Calculated results with some random noise added

4H-SiC (P63mc), Mg on Si's site
functional: approximate HSE
charge-state transition level (0/-) under the CBM: 2.51 eV